Crystal, Symmetry, Case, Functional, Result
film of CuInO2(01-12) on Sb2TeS2(0001) [R3m], -, -, ML-r²SCAN+rVV10 with HSE06 band edges, valence-band offset (CuInO2 minus Sb2TeS2) -0.08 eV
rhombohedral arsenic (As), R-3m, dilute P solute, ML-r²SCAN+rVV10, impurity solution energy relative to its pure element 0.21 eV
tetragonal Mg4OCl6, P4_2/nmc, T/K = 300, ML-DFT (r2SCAN), lattice thermal conductivity without isotope scattering 2.73 W/m·K
trigonal TlMo6O17 (0001), P-3m1, -, an ML model of the study of adsorption in HSE06 (starting from r²SCAN+rVV10's structures), sulfur adsorption energy calculated with the HSE06 hybrid functional 1.23 eV